Estimated by a model fitted to DFT

1. alpha-Al2O3, Li interstitial adjacent to one La atom in place of a host Al atom: ML-HSE06 binding energy (positive if they attract) (La_Al(0) + Li_i(+1) → La_Al–Li_i(+1)) 0.21 eV